Surrogate-model predictions for known or invented materials.

ML-r2SCAN gives monoclinic MoY6CS2N2O [C2/m] an energy of formation of -1.84 eV per atom.
ML-r2SCAN predicts that hexagonal Sn6Co7Ga2ScLa3 [P6/mmm] has an energy of formation of -0.35 eV per atom.